{"compound": "La6Ge2Ca3S", "space_group": "C2/m", "system": "neutral S vacancy (VS), S-rich growth conditions", "method": "ML-r²SCAN+rVV10", "formation energy [eV]": 5.28}
{"compound": "H0.59N0.16B0.14C0.11 glass (ρ = 2.376 g/cm³)", "method": "ML-DFT-r2SCAN", "remark": "a learned potential made the glass", "static dielectric constant": 6.18}
{"compound": "(301) La2Y2Ag surface", "space_group": "I4/mmm", "method": "ML-r²SCAN+rVV10", "surface energy [J/m²]": 1.03}
{"compound": "GaN/In0.3125Al0.4375Ga0.25N on AlN(0001)", "method": "ML-HSE06+SOC", "remark": "this method failed a lab check", "hole barrier from the first layer into the second [eV]": -0.16}